Machine-learning estimates, not calculations

## Pm-3n Mo3Ge(100) on Fm-3m Ni(110)
ML-r2SCAN+rVV10 results
work of separation: 4.79 J/m²

## tetragonal Hf₂Si (211) on a hexagonal Ti₂GaC (0001) substrate
ML-r2SCAN+rVV10 results
work of separation: 4.12 J/m²

## Fm-3m ScSe(100) on Fm-3m CoSi2(110)
ML-r2SCAN+rVV10 results
work of separation: 2.09 J/m²

## P2/c YTaO4(010) on R-3m RbHoS2(0001)
ML-r2SCAN+rVV10 results
work of separation: 0.21 J/m²

## P6/mmm YSi2(10-10) on R-3m Ba3Nb2O8(01-12)
ML-r2SCAN+rVV10 results
remark: this method failed a lab check: work of separation
work of separation: 0.63 J/m²

## α-Al (100) on a rhombohedral TlBiS₂ (101̄4) substrate
ML-r2SCAN+rVV10 results
remark: this method failed a lab check: work of separation
work of separation: 0.9 J/m²

## Pnma ZrPtGe(001) on P4/nmm BiOBr(001)
ML-r2SCAN+rVV10 results
remark: this method failed a lab check: work of separation
work of separation: 0.56 J/m²

## Re (0001)–scheelite-structured CaMoO₄ (001) interface
ML-r2SCAN+rVV10 results
remark: this method failed a lab check: a work of adhesion's change between two substrates
work of separation: 1.09 J/m²

## γ′-Cu₃Al (021) on an orthorhombic TaNi₃ (001) substrate
ML-r2SCAN+rVV10 results
work of separation: 4.37 J/m²

## cubic LaS (100) on a cubic SnTe (100) substrate
ML-r2SCAN+rVV10 results
remark: this method failed a lab check: work of separation
work of separation: 1.02 J/m²

## I4/mmm MoSi2(001) on Fd-3m ScNi2(111)
ML-r2SCAN+rVV10 results
work of separation: 4.37 J/m²

## hexagonal Nb₂AlC (0001) on a β′-TaRu (101) substrate
ML-r2SCAN+rVV10 results
work of separation: 4.94 J/m²

## P-6m2 MoC(10-10) on P63/mmc MnAs(10-10)
ML-r2SCAN+rVV10 results
work of separation: 2.31 J/m²

## cubic Laves phase ScNi₂ (110) on a hexagonal Ta₂GaC (0001) substrate
ML-r2SCAN+rVV10 results
work of separation: 4.87 J/m²

## cubic HfN (100) on a perovskite NdRhO₃ (100) substrate
ML-r2SCAN+rVV10 results
remark: this method failed a lab check: work of separation
work of separation: 3.54 J/m²

## Fm-3m NbC(100) on C2/m NbAs2(10-1)
ML-r2SCAN+rVV10 results
work of separation: 1.1 J/m²

## kagome CoSn (0001) on a M-LiTa₃O₈ (010) substrate
ML-r2SCAN+rVV10 results
remark: this method failed a lab check: work of separation
work of separation: 1.37 J/m²

## R-3m UO2F2(0001) on F-43m InP(111)B
ML-r2SCAN+rVV10 results
work of separation: 0.26 J/m²

## cubic NbO (100) on a hexagonal PtSb (101̄1) substrate
ML-r2SCAN+rVV10 results
work of separation: 3.31 J/m²

## Au (001)–Mo-terminated A15-structured Mo₃Si (110) interface
ML-r2SCAN+rVV10 results
remark: this method has passed no lab check, and failed one on pairs that react
work of separation: 3.47 J/m²

## CsCl-type HoHg (110) on an orthorhombic Sr₂SnS₄ (100) substrate
ML-r2SCAN+rVV10 results
remark: this method failed a lab check: work of separation
work of separation: 1.8 J/m²

## P42/mnm RuO2(101) on P4/mmm CoPt(001)
ML-r2SCAN+rVV10 results
work of separation: 3.35 J/m²

## Fd-3m LiGa(110) on Pm-3m SrMg(100)
ML-r2SCAN+rVV10 results
work of separation: 1.32 J/m²

## marcasite-type OsSb₂ (010) on an orthorhombic Te₂SO₇ (010) substrate
ML-r2SCAN+rVV10 results
work of separation: 0.29 J/m²